ML-r2SCAN predicts that AlGaSc₆Si₈Th₃Y₃ (No. 44) has a least unscreened plasma energy over polarisations of 1.5 eV.

ML-r2SCAN gives the Ti-Ta-Ni compound Ti₂Ta₂Ni (No. 139) a least unscreened plasma energy over polarisations of 3.3 eV.